formula, theory, remark, valence band offset Ev(CaHf0.5Ti0.5O3) − Ev(Ca0.5Pb0.5HfO3) [eV]
junction between CaHf0.5Ti0.5O3 and Ca0.5Pb0.5HfO3 grown on SrGeO3(001), an ML model of a dielectric-dependent hybrid + spin-orbit coupling, this method failed a lab check, -1.4